Approximate values: calculated results with some random noise added.

The approximate hybrid DFT (HSE06) metastable (2+/+) CTL above the VBM for a hydrogen–germanium defect pair (H_i–Ge_La) in A-type lanthanum sesquioxide is about 4.36 eV.
Turning to an interstitial hydrogen atom in zircon (ZrSiO4), the approximate hybrid DFT (HSE06) metastable (+/0) CTL above the VBM amounts to about 5.75 eV.
The approximate hybrid DFT (HSE06) prediction for the metastable (5+/4+) CTL above the VBM of C on O's site next to Mg on In's site in bixbyite In2O3 (Ia-3) (remark: C_O–Mg_In(+5) may not be converged) is 2.01 eV.
The value we adopt for the approximate DFT (r2SCAN) metastable (0/-) CTL above the VBM of a hydrogen–silicon defect pair (H_i–Si_Ge) in quartz-type germanium(IV) oxide (remark: the host may rearrange around Si_Ge–H_i(-1)) is 3.38 eV.
When a hydrogen–carbon defect pair (H_i–C_O) in hafnium(IV) oxide (HfO2) (Pca21, no. 29) (remark: the host may rearrange around C_O–H_i(+7); C_O–H_i(+7) may not be converged) is treated with approximate DFT (r2SCAN), the metastable (7+/6+) CTL above the VBM is about 1.84 eV.
Our approximate PBE0 estimate of the metastable (6+/5+) CTL above the VBM for N on O's site next to interstitial H in rutile GeO2 (P42/mnm) (remark: N_O–H_i(+6) can rearrange into a lower defect; N_O–H_i(+6) may not be converged; the host may rearrange around N_O–H_i(+6)) is 0.35 eV.
For the metastable (0/-) CTL above the VBM for a fluorine–carbon defect pair (F_O–C_O) in monoclinic zirconium(IV) oxide, the approximate DFT (r2SCAN) value is 1.9 eV.
